A fitted model's guesses for materials that may not exist (not simulated directly).

| Formula | Space group | System | Theory | Remark | Result |
|---|---|---|---|---|---|
| YRh5 contact on AlGaN2(0001) | - | - | ML-DFT (r2SCAN) | - | interface energy 0.44 J/m² |
| Ti2AcHN4 | P63mc | - | ML-DFT (r2SCAN) | - | bulk modulus 144 GPa |
| TaCr2 contact on AlGaAs2(001) | - | - | ML-DFT (r2SCAN) | - | interface energy 1.13 J/m² |
| RbGe3As3 | Pnma | carbon dopant on an arsenic site (C(As)) | ML-r2SCAN+rVV10 with HSE06 band edges | further charges may be stable | transition level above valence band (0/-1) 0.13 eV |
| Nb2V2FeIr2O13 | P3m1 | - | ML-r2SCAN+U | - | estimated band gap 0.43 eV |
| LaGaxSc1−xO3 (x = 0.5)/KTaO3 heterojunction, pseudomorphic on La0.5Bi0.5ScO3(001) | - | - | an ML model of a dielectric-dependent hybrid + SOC | this method failed a lab check | electron barrier from the first layer into the second -2.79 eV |
| glassy Si0.55Mg0.45O1.55 | - | - | an ML model of a learned potential | - | density 2.55 g/cm³ |
| Sr3Pt electrode on a-SiO2 | - | - | ML-DFT (r2SCAN) | a learned potential made the glass | unrelaxed work of separation 2.36 J/m² |
| glassy Ta0.63Y0.37O2.13 | - | - | ML-DFT (r2SCAN) | a learned potential made the glass | static dielectric constant 19.0 |
| AgPtPdSc | Pmmm | - | ML-DFT (r2SCAN) | - | bulk modulus 157 GPa |
| cubic GaSb(111)A/tetragonal CuInTe2(103) interface | - | - | ML-r2SCAN+rVV10 | this method failed a lab check | work of separation 1.31 J/m² |
| AuSn2Co4Zn | C2/m | - | ML-hybrid DFT (HSE06) | - | estimated band gap 0.00 eV |
| BaSi6 contact on Si(111) | - | - | ML-r2SCAN with HSE06 band edges | this method failed a lab check | electron barrier 0.66 eV |
| KxNa1−xTaO3 (x = 0.5)/AgNbO3 heterojunction, pseudomorphic on SrTiO3(001) | - | - | an ML model of a dielectric-dependent hybrid + SOC | this method failed a lab check | hole barrier from the first layer into the second -1.10 eV |
| Zn4Te3S | P3221 | - | ML-r2SCAN+rVV10 | - | bulk modulus 55 GPa |
| GaNbW2C2 | P63/mmc | - | ML-DFT (r2SCAN) | - | bulk modulus 259 GPa |
| AuLa3GeSe7 | P63 | vacancy on the gold sublattice (V(Au)) | ML-DD-RSH-CAM | further charges may be stable | transition level above valence band (+1/0) 0.27 eV |
| alphaII-VO5P | - | molybdenum dopant on a vanadium site (Mo(V)) | ML-hybrid DFT (HSE06) | further charges may be stable | transition level above valence band (+1/0) 2.02 eV |
| ZnSn2Cu | P4mm | - | ML-DFT (r2SCAN) | - | estimated band gap 0.00 eV |
| Ca6Ga4Ge5S11 | P-1 | - | ML-DFT (r2SCAN) | - | estimated band gap 0.73 eV |
| V3ZnN2 | P63/mmc | (10-10) surface | ML-BEEF-vdW, on RPBE's structures | - | adsorption energy of O by BEEF-vdW -1.51 eV |
| CuFe3Cr8S16 | R3m | V on Cu's site | ML-hybrid DFT (HSE06) | further charges may be stable | transition level above valence band (+1/0) 1.17 eV |
| Ni(111) on LaScO3(010) (orthorhombic perovskite structure) | - | - | ML-r2SCAN+rVV10 | this method failed a lab check | work of separation 1.55 J/m² |
| La0.5Y0.5ScO3/AgTaO3 on SrTiO3(001) | - | - | an ML model of a dielectric-dependent hybrid + SOC | this method failed a lab check | electron barrier from the first layer into the second -2.53 eV |